Estimates for ideal, clean interfaces

{"formula": "GaAs(100)/BaMoO₄(001) stack", "xc": "surrogate r2SCAN+rVV10", "work of separation [J/m^2]": 0.76}